Estimated by a model fitted to DFT

o-HfO2 [Pca21], nearest-neighbor pair of W replacing a Hf atom and Be at a Hf site | ML-estimated HSE06 (remark: shallow levels aren't counted) | transition level above valence band (-3/-5): 5.4 eV
anatase (TiO2), vacancy left by a missing O atom with Fe on the Ti sublattice as its nearest neighbour | surrogate HSE06 (remark: shallow levels aren't counted) | ε(+3/+2) above the valence band maximum: 0.8 eV
rock-salt MgO, interstitial H atom immediately neighbouring a single Be interstitial | ML-HSE06 (remark: shallow levels aren't counted) | location of ε(+3/+1) above the valence band edge: 3.32 eV
orthorhombic Si2N2O, 1NN complex of one Sc atom in place of a host Si atom with a single Cu interstitial | ML-predicted HSE06 (remark: shallow levels aren't counted) | transition level above valence band (+1/0): 1.42 eV
4H-SiC, B_Si-Pd_Si pair | ML-predicted HSE06 (remark: shallow levels aren't counted) | transition level above valence band (0/-1): 0.74 eV
monoclinic Ga2O3, interstitial Ni atom with Ga at an interstitial site as its nearest neighbour | surrogate HSE06 (remark: shallow levels aren't counted) | E(+3/+1) − E_VBM: 3.52 eV
C [Fd-3m], N on C's site next to interstitial Li | ML-predicted HSE06 (remark: shallow levels aren't counted) | ε(+2/+1) referenced to the valence band edge: 1.07 eV
bromellite (BeO), B_Be-Cr_i complex | ML-HSE06 (remark: shallow levels aren't counted) | energy of the -2/-3 transition above the valence band top: 7.94 eV
α-Al2O3, Li on Al's site next to Na on Al's site | surrogate HSE06 (remark: shallow levels aren't counted) | E(-3/-4) − E_VBM: 3.04 eV
sphalerite ZnTe, Na_Zn-V_Te complex | ML-predicted HSE06 (remark: shallow levels aren't counted) | position of the +1/-1 level above the VBM: 1.29 eV
Hf0.5Zr0.5O2 in hafnia's polar orthorhombic form, with Hf and Zr in alternate (001) planes, nearest-neighbor pair of a Ge_Zr substitution and arsenic at an oxygen site | ML-HSE06 (remark: shallow levels aren't counted) | position of the -1/-2 level above the VBM: 5.07 eV
zinc-blende GaP, Be on Ga's site next to F on P's site | ML-HSE06 (remark: shallow levels aren't counted) | +1/0 charge-state transition energy above the VBM: 1.42 eV
α-quartz SiO2 [P3221], I on O's site next to interstitial C | estimated HSE06 (remark: shallow levels aren't counted) | thermodynamic +1/0 level above the valence band: 3.9 eV
bixbyite In2O3 [Ia-3], complex of Ag replacing an In atom and S on the O site | ML-predicted HSE06 (remark: shallow levels aren't counted) | +5/+4 charge-state transition energy above the VBM: 0.65 eV
w-AlN, first-neighbour pair formed by Mn on the Al sublattice and Nb at a site normally held by Al | ML-HSE06 (remark: shallow levels aren't counted) | -1/-2 level relative to the VBM: 5.48 eV
wurtzite GaN, O on N's site next to interstitial Na | surrogate HSE06 (remark: shallow levels aren't counted) | transition level above valence band (+2/0): 3.04 eV
monoclinic ZrO2, Zr vacancy beside a P_O substitution | ML-estimated HSE06 (remark: shallow levels aren't counted) | transition level above valence band (+3/-1): 2.82 eV
hafnon (HfSiO4), substitutional Na on the Hf site immediately neighbouring a vacant Si site | ML-estimated HSE06 (remark: shallow levels aren't counted) | 0/-1 thermodynamic level (from VBM): 0.88 eV
rhombohedral LaAlO3, Hf on Al's site next to Zn on Al's site | ML-predicted HSE06 (remark: shallow levels aren't counted) | thermodynamic +1/0 level above the valence band: 0.53 eV
diamond cubic Si, Pd_Si-Mn_i pair | surrogate HSE06 (remark: shallow levels aren't counted) | ε(0/-1) referenced to the valence band edge: 0.99 eV
zinc-blende GaAs, C on Ga's site next to P on As's site | ML-HSE06 (remark: shallow levels aren't counted) | transition level above valence band (+1/0): 1.1 eV
zinc-blende InP [F-43m], Li on the In site next to a Li atom occupying an In site | surrogate HSE06 (remark: shallow levels aren't counted) | energy of the -1/-2 transition above the valence band top: 0.62 eV
bulk hexagonal BN, complex of a Be_B substitution and Ca at a B site | surrogate HSE06 (remark: shallow levels aren't counted) | 0/-1 thermodynamic level (from VBM): 2.29 eV
zinc-blende ZnS, first-neighbour pair formed by a single Ag atom replacing Zn and Mn occupying one Zn site | surrogate HSE06 (remark: shallow levels aren't counted) | -1/-2 level relative to the VBM: 3.19 eV